compound, symmetry, method, result
FrMnMo2O8, C2/m, ML-r2SCAN+U and HSE06, optical permittivity ε_opt 3.11
CsMnF3, R3m, ML-r²SCAN, optical dielectric constant calculated with r2SCAN 2.52
AsNa3Se2Te, Cm, ML-r²SCAN, optical dielectric constant calculated with r2SCAN 5.95
Cu3MoO6, R3c, ML-r²SCAN, optical permittivity ε_opt 5.22
B2HfN8Zn7, Fm-3m, ML-r²SCAN, optical permittivity ε_opt 6.59
Ca12Ta3Al3Cd2O26, P-421m, ML-r²SCAN, optical permittivity ε_opt 3.69
KYHf3CN4, R3m, ML-r²SCAN, optical dielectric constant calculated with r2SCAN 8.9
AlCsTe2, C2/c, ML-r²SCAN, optical dielectric constant calculated with r2SCAN 4.51
NiO4W, P2/c, "ML-HSE06, on the structure from r2SCAN+U", optical permittivity ε_opt 4.92
Al4Li2O12V3, P6_3cm, ML-HSE06, optical permittivity ε_opt 4.31
Mg2S8VY3, R-3m, ML-HSE06, optical permittivity ε_opt 5.05
Be2MgSe3, Fdd2, ML-r²SCAN, optical permittivity ε_opt 5.21
MgO3Zr, Imma, ML-r²SCAN, optical permittivity ε_opt 3.74
CuMg2AlTe4, Pc, ML-r²SCAN, optical dielectric constant calculated with r2SCAN 6.46
F2Fe2HO3P, Pnma, ML-r2SCAN+U and HSE06, optical permittivity ε_opt 2.69
C7H5ONS, P2_1, ML-r2SCAN+U, optical permittivity ε_opt 3.21